Machine-learning estimates, not calculations

compound & space group & case & functional & result \\
\hline
4H-SiC & - & nearest-neighbor pair of a Mn interstitial and substitutional Lu on the Si sublattice & ML-predicted HSE06 & neutral-state association energy 2.41 eV \\
baddeleyite-type HfO2 & - & N at a site normally held by O adjacent to one As atom in place of a host O atom & ML-HSE06 & complex binding energy for total charge 0 1.39 eV \\
α-Al2O3 & R-3c & Zn on the Al sublattice directly beside a single Sr atom replacing Al & ML-HSE06 & defect-pair binding energy for Sr_Al(0) + Zn_Al(-1) → Sr_Al–Zn_Al(-1) 0.46 eV \\